1. calcium fluorochloride [P4/nmm], chlorine monovacancy (VCl): ML-DD-RSH-CAM (remark: further charges may be stable) transition level ε(+/0) measured from the VBM 6.99 eV
2. Na3PS3 [P2_13]: ML-r2SCAN (remark: without LO-TO splitting) maximum zone-center phonon frequency (no LO-TO splitting) 494 cm^-1
3. Ba2PdPtBi4 [Amm2]: ML-r2SCAN+rVV10 formation energy per atom -0.75 eV atom⁻¹
4. AgUO3F [P2_1/m]: ML-r2SCAN predicted band gap 1.65 eV
5. Sr3TaVS4O4 [Pm]: ML-HSE06, on the structure from r2SCAN HSE06 electronic dielectric constant 4.42
6. non-crystalline Ge0.51Y0.49O1.755: ML-r2SCAN+rVV10 (remark: a learned potential made the glass) formation energy relative to the pure elements -2.77 eV atom⁻¹
7. Ba8As5Cl [I-4]: ML-r2SCAN+rVV10 hole effective mass 0.97 m0
8. HgB2C8N8 [P-3m1]: ML-HSE06+D3 predicted band gap 7.06 eV
9. NbV2Si6 [C222]: ML-r2SCAN bulk elastic modulus 188 GPa
10. Fm-3m Mg2Si (111)/Pnma CaGe2O5 (100) junction: ML-r2SCAN+rVV10 with HSE06 band edges valence band step from the substrate to the film 4.71 eV
11. Sc2Sb/Ge (110) interface: ML-r2SCAN with HSE06 band edges (remark: this method failed a lab check) Ec − EF at the interface 0.47 eV
12. amorphous Ga49Y22W20B9 oxide: ML-r2SCAN+rVV10 (remark: a learned potential made the glass) mass density (ρ) 5.32 g/cc
13. Na3B6O10Cl [Pccn]: ML-r2SCAN+D4 formation energy per atom -2.54 eV atom⁻¹
14. YScO3/Ba0.5Ca0.5Zr0.25Hf0.75O3 heterojunction, (001) orientation, at the in-plane lattice constant of LaGaO3: an ML model of a dielectric-dependent hybrid+SOC (remark: this method failed a lab check) valence band step from the second layer to the first layer 0.51 eV
15. tantalum silver arsenide (Ta5Ag4As5) [I4/m]: ML-r2SCAN ρ(300 K) 62 uOhm cm
16. Lu5Si3/α-Ga2O3 (11-20) interface: ML-r2SCAN with HSE06 band edges (remark: this method failed a lab check) Ec − EF at the interface 0.17 eV
17. magnesium silicon nitride [Pna2_1], silicon monovacancy (VSi), optimal growth conditions for forming the defect: ML-r2SCAN with HSE06 band edges (remark: further charges may be stable) E_form (EF at midgap) 7.83 eV
18. Zn4In3Al3Sb2N12 [P1], (100) facet, from the bulk band edges: ML-r2SCAN+rVV10 ionization potential 5.59 eV
19. P4_2/mnm TaO2 (100) contact on R-3m ZnCN2 (11-20), lattice match 4: ML-r2SCAN+rVV10 with HSE06 band edges (remark: this method failed a lab check) Ec − EF at the interface 1.35 eV
20. Ir3Mg on an a-HfO2 substrate, with 4.5 O/nm² at the interface: ML-r2SCAN (remark: a learned potential made the glass; this method failed a lab check) effective work function 4.67 eV
21. thallium nickel oxide (TlNi3O6) [C2/m]: ML-r2SCAN+U hole effective mass 2.22 m0
22. thenardite-type cadmium orthosilicate, (001) facet: ML-r2SCAN ionization potential 6.85 eV
23. winstanleyite (titanium tellurite): ML-r2SCAN high-frequency relative permittivity 5.20
24. ZnGa2SiP4 [I-42m], (102) surface: ML-r2SCAN+rVV10 ionization potential 5.63 eV
25. potassium silver aluminum chloride (KAgAl2Cl8) [R-3]: ML-r2SCAN+rVV10 shear modulus 6.5 GPa
26. Sr2MgSbAs [Cmc2_1]: ML-r2SCAN+rVV10 (remark: without LO-TO splitting) maximum zone-center phonon frequency (no LO-TO splitting) 262 cm^-1
27. I4/mmm ZrH2 (101)/Pc Ag2ZnSiS4 (010) interface: ML-r2SCAN+rVV10 (remark: this method failed a lab check) work of separation per unit area 1.01 J m⁻²
28. amorphous Si56Al35B9 oxynitride with 5% N: ML-r2SCAN with HSE06's shift (remark: a learned potential made the glass; this method failed a lab check) predicted Tauc gap energy ET 6.38 eV
29. single-layer WSSe (S side down)/TiTe2: ML-r2SCAN+rVV10 with HSE06 band edges (remark: this method failed a lab check) Ec − EF at the interface 0.96 eV
30. BaTi3(BO3)4 [C2]: ML-r2SCAN+U and HSE06 high-frequency relative permittivity 3.77
31. a-B13Co9Fe65Si13: ML-r2SCAN (remark: a learned potential made the glass; the modulus is about 15% above a fully relaxed glass's) elastic modulus 168 GPa
32. Pb(111) on Al2SiO5(001) (andalusite structure): ML-r2SCAN+rVV10 (remark: this method failed a lab check) interface separation energy 0.50 J m⁻²